Compound; Symmetry; Theory; Result
Cu3Bi2Sb; Immm; ML-r2SCAN+rVV10; reflectivity at 650 nm 76 %
Tm2AlN3; Cmcm, no. 63; ML-DFT-r2SCAN; average acoustic velocity 3.8 km s⁻¹
CoW2InC; P4/mmm, no. 123; ML-DFT-r2SCAN; max. plasma freq. 3.6 eV
Rb9Sr2Zn3Co2F28; C2/m, no. 12; ML-r2SCAN+U and HSE06; reflectivity below the band gap 0.053